Machine-learning estimates for materials that may not exist.

With ML-r²SCAN+rVV10, we obtain for amorphous Si46Li32Al22 oxynitride with 15% N (remark: a learned potential made the glass) a Young modulus of 98 GPa.
With ML-r²SCAN+rVV10, we obtain for amorphous Al51Si39Hf10 oxynitride with 32% N (remark: a learned potential made the glass) a Young modulus of 158 GPa.
With ML-DFT-r2SCAN, we obtain for a-Zr0.63Cu0.25Si0.12 (remark: a learned potential made the glass) a ρ of 6.66 g/cm^3.
Calculations on Hf26 N27 (space group No. 225) with ML-DFT (LDA) yield a K0 of 295 GPa.